These calculated values have been blurred a little, so none is exact.

This section concerns a defect pair of a C-on-O substitution and a C-on-O substitution in ZrHfO4 (Pc, #7, ordered mixed crystal) (remark: a level of C_O–C_O may be missing), whose transition level above valence band (+2/0) in approximate PBE0 is about 3.88 eV.
The binding energy (positive if they attract) (between neutral defects) obtained with approximate HSE06 for B on Si's site next to P on Si's site in 3C-SiC (F-43m) is about 2.0 eV.
Using approximate PBE0, we find that the transition level above valence band (0/-1) for a Ga-on-Si substitution in α-quartz SiO2 is about 1.5 eV.
As for Mn migration by the interstitial mechanism in HfZrO4 (Pc, ordered ferroelectric, charge 0, unpaired electrons: 1) (remark: If the spin changes on the way, to 3 unpaired electrons, the barrier in r2SCAN could be as low as 1.76 eV; If the spin changes on the way, to 3 unpaired electrons, the barrier in HSE06 could be as low as 1.50 eV), the migration barrier (along [1 0 0]) with approximate HSE06 comes out at about 2.21 eV.
The lowest energy found relative to the nearest pair (charge -2, 4.54 Å apart) that approximate r²SCAN assigns to a defect pair of a Lu-on-Hf substitution and a La-on-Hf substitution in monoclinic HfO2 is -0.28 eV.
In approximate r²SCAN, the unrelaxed work of separation associated with the crystalline NbTiC2–a-ZrO2 interface, with 7 interfacial O atoms per nm² (remark: a learned potential made the glass) is about 2.74 J/m².
[approximate r²SCAN] The transition level above valence band (+6/+4) for a defect pair of an Y-on-Hf substitution and a N-on-O substitution in ZrHfO4 (Pc, #7, ordered mixed crystal) (remark: the host may rearrange around N_O–Y_Hf(+6); N_O–Y_Hf(+6) may not be converged; the host may rearrange around N_O–Y_Hf(+4); N_O–Y_Hf(+4) may not be converged) is about -0.2 eV.
For O on N's site next to Sc on Ga's site in wurtzite GaN (P63mc), the approximate r²SCAN lowest energy found relative to the nearest pair (charge +1, 3.73 Å apart) is about 0.38 eV.
Here the electron barrier for Nb3Sb/3C-SiC(110) (remark: this method failed its lab check) is given by approximate r2SCAN with HSE06 band edges as -0.21 eV.
In approximate r²SCAN, the segregation energy at the deepest site associated with a solid solution of nitrogen in rhodium at a temperature of 650 K is about -1.0 eV.
